# Values estimated by a neural network for possibly hypothetical materials

compound	symmetry	system	functional	mean lattice thermal conductivity with one isotope of each element at 300 K by the Boltzmann equation in r2SCAN [W/(m K)]
RbBa4InAs4	Pnma, no. 62	temperature: 300	ML-r²SCAN+rVV10	0.65